Approximate values: calculated results with some random noise added.

The approximate HSE data give the CBO (Al0.25Ga0.75N − GaN) for the Al0.25Ga0.75N/GaN(0001) heterojunction as 0.22 eV.
The activation barrier for 3D migration (upper bound) obtained with approximate r²SCAN for P diffusing interstitially in zircon-type ZrSiO4 (net charge +5) (remark: r2SCAN's barrier changed by -0.30 eV from the smaller supercell to the larger, so it may not be converged in the cell's size; In r2SCAN a form with the displaced host atom further from the guest, or the host further rearranged, lies up to 0.6 eV below the lowest compact form) is 1.5 eV.
The approximate r²SCAN prediction for the energy at the top of the highest solute-atom jump of the Ru–vacancy pair moving on the Nb sublattice in bcc Nb is 1.21 eV.
Note on a Ca-on-Hf substitution paired with an O-site vacancy in monoclinic HfO2 (P2_1/c): E(2−/−) - E_VBM with approximate r²SCAN is 4.3 eV.
In this work, the E_CBM - E(0/2+) for Ge on Ga's site next to Sn on Ga's site in wurtzite GaN (P63mc) (remark: at or just beyond a band edge in HSE06) at the approximate HSE level is about -0.04 eV.
The entry for a Σ11(332) grain boundary in molybdenum with sulfur occupying interstitial position 2 records the approximate r²SCAN GB segregation energy E_seg per defect as about -2.22 eV.
With the approximate r²SCAN functional, the ΔE relative to the closest pair (lowest found, q = -4, d = 4.75 Å) for C on O's site next to Mg on Hf's site in HfO2 (Pca21) works out to -0.2 eV.
For reference, the approximate HSE06+SOC VBO (InP − In0.1875Ga0.8125As) for InP/In0.1875Ga0.8125As on InP(001) is about -0.8 eV.
The value we adopt for the approximate r2SCAN+rVV10 with HSE06 band edges VBO (MgO − Ag3PO4) of cubic silver phosphate (100) covered by rock-salt magnesium oxide (100) is about 0.34 eV.
The approximate r²SCAN data give the barrier to long-range migration in three dimensions for Sb diffusing interstitially in tetragonal SrTiO3 (triply positive) (remark: At the highest saddle the closed shell isn't the lowest electronic state) as 2.81 eV.
Next is O as an interstitial at the interface of Si0.5Ge0.5 on Si(110) (1.19×10¹⁴ per cm²) (remark: the alloy is an ordered stand-in), where approximate r²SCAN puts the segregation energy E_seg from the Si0.5Ge0.5 interior at -0.02 eV.
For a system consisting of the Ag–vacancy pair moving on the Al sublattice in fcc Al, the approximate r²SCAN Q_d is about 0.9 eV.
The approximate r2SCAN (VASP, unrelaxed, k points: 4) functional places the ΔSBH for electrons for a substitutional sulfur impurity at the amorphous-Ti0.50Si0.50-on-Si contact (sample 13, atomic plane 1, Si site 2, first shell of 2 Ti and 3 Si) at about -0.14 eV.
For a system consisting of the Si0.5Ge0.5/Ge(001) interface containing Cu interstitials (1.55×10¹⁴/cm²) (remark: another sort of site lies lower; the alloy is an ordered stand-in), the approximate HSE interface segregation energy E_seg with respect to bulk Ge is -0.32 eV.
The approximate r²SCAN value of the pairing energy ((Mo_In-Si_In)³⁺ formed from Mo_In²⁺ + Si_In⁺, energy released on pairing) for a Mo-on-In substitution paired with a Si-on-In substitution in bixbyite In2O3 (Ia-3) is about -0.09 eV.
For reference, the approximate HSE06+SOC VBO (Hg0.375Cd0.625S0.3125Se0.6875 − In0.0625Al0.9375P0.125Sb0.875) for the Hg0.375Cd0.625S0.3125Se0.6875/In0.0625Al0.9375P0.125Sb0.875 heterojunction, strained to AlAs0.0625Sb0.9375 (110) is -0.81 eV.
For the O–vacancy pair moving on the N sublattice in wurtzite GaN (doubly positive) (remark: The guest and the vacancy have formal charges of one sign, so they may repel, and be kept together only by the definition), the energy at the top of the highest solute-atom jump expected from approximate r²SCAN is about 3.89 eV.
Note that the approximate r2SCAN with HSE06 band edges Schottky barrier Φ_p for Er on Cd2SeTe(001) (remark: this method failed a lab check: a barrier's change between two contacts on one III–V crystal; this method failed a lab check: a barrier's change between two nitrides or other such compounds on Si or Ge; 4f levels left out) is about 1.62 eV.
